Estimates, from a fitted model

Columns: ML-estimated lattice part of the thermal conductivity [W/(m K)]; ML-estimated formation enthalpy [eV per atom]; ML-estimated Debye temperature [K]; ML-estimated average atomic volume [Å³ per atom]
RuGe0.09Sb2Te0.91: 1.36 -0.29 235 24
AlZn2HgTe4: 1.70 -0.50 193 30
Eu3Bi2S2: 1.17 -1.63 164 30
SnGeSe3: 1.02 -0.38 179 27
LiCoTl: 3.22 0.00 209 16.4
Cd0.6Cu2Hg0.4SnTe4: 1.23 -0.24 187 29
CrYSb3: 2.41 -0.56 227 24
Ba3In2P4: 1.45 -0.96 238 30